Estimated by a model fitted to DFT

compound & method & remark & work of separation W_sep [J m-2] \\
\hline
Y2C(0001) (R-3m) covered by WSi2(001) (I4/mmm) & ML-r²SCAN+rVV10 & - & 3.8 \\
LiPb(11-20) (R-3m) covered by Cu3Al(001) (Pmmn) & ML-r²SCAN+rVV10 & - & 1.7 \\
P63/mcm Zr5Al3C(10-10) on R-3 CaSnO3(10-14) & ML-r²SCAN+rVV10 & this method failed a lab check: work of separation & 2.5 \\
Rh(111) on Y-ended YB2(11−21) (aluminium diboride structure) & ML-r²SCAN+rVV10 & this method has passed no lab check, and failed one on pairs that react & 3.5 \\
AgMg(110)–Si2N2O(110) interface & ML-r²SCAN+rVV10 & this method failed its lab check & 1.9 \\
Hf(0001) (P6_3/mmc) covered by Mo5Si3(101) (I4/mcm) & ML-r²SCAN+rVV10 & - & 4.5 \\
Fm-3m Ir(111) on Fd-3m Bi2Ir2O7(100) & ML-r²SCAN+rVV10 & - & 1.8 \\
Ag2ZnSiO4(010) (Pc) covered by Cu(100) (Fm-3m) & ML-r²SCAN+rVV10 & this method failed a lab check: work of separation & 1.7 \\
Pm-3m TmAu(110) on Fm-3m K2S(110) & ML-r²SCAN+rVV10 & this method failed a lab check: work of separation & 1 \\
SrTa2O6(100) (Pnma) covered by CaAg(001) (Cmcm) & ML-r²SCAN+rVV10 & this method failed a lab check: work of separation & 1.5 \\
LaH2(110) (Fm-3m) covered by CoGe2(110) (Cmce) & ML-r²SCAN+rVV10 & - & 2.1 \\
Pm-3m CuAu3(100) on P6/mmm SrPd5(0001) & ML-r²SCAN+rVV10 & - & 3.3 \\
Pd(110) (Fm-3m) covered by YB2(10-11) (P6/mmm) & ML-r²SCAN+rVV10 & - & 4 \\
SrBi2O4(100) (C2/m) covered by WTe2(001) (Pmn2_1) & ML-r²SCAN+rVV10 & this method failed a lab check: work of separation & 0.3 \\
BaS(100) (Fm-3m) covered by Gd3NbO7(010) (Cmcm) & ML-r²SCAN+rVV10 & - & 0.6 \\
Fm-3m Pt(111) on Fm-3m CaF2(111) & ML-r²SCAN+rVV10 & this method failed a lab check: work of separation & 0.5 \\
SiC(110) (F-43m) covered by Na(100) (Im-3m) & ML-r²SCAN+rVV10 & this method failed a lab check: work of separation & 1.1 \\
Fm-3m Al(111) on P6/mmm ThNi2(10-10) & ML-r²SCAN+rVV10 & - & 4.1 \\
I41/amd TbPO4(100) on R-3m NaHoS2(0001) & ML-r²SCAN+rVV10 & - & 0.5 \\
ThCl4(101) (I4_1/amd) covered by Co(110) (Fm-3m) & ML-r²SCAN+rVV10 & this method failed a lab check: work of separation & 1 \\
RuB2(001) (Pmmn) covered by Ti2O3(11-20) (R-3c) & ML-r²SCAN+rVV10 & - & 3.1 \\
MoS2(0001) (R3m) covered by SnSe(100) (Pnma) & ML-r²SCAN+rVV10 & - & 0.3 \\
Immm Nb3B4(101) on Cmcm FeAl6(001) & ML-r²SCAN+rVV10 & - & 3.7 \\
Co2Si(101) (Pnma) covered by Ti(0001) (P6_3/mmc) & ML-r²SCAN+rVV10 & - & 5.5 \\